Estimates from a network trained on simulations.

Within ML-r²SCAN, MgZr₂O₅ (Pbcn) is found to have a hole effective mass mp* of 3 m0. Within ML-r2SCAN+rVV10, MgAl₂SnSb₄ (I4̄2m) is found to have a hole effective mass mp* of 0.4 m0.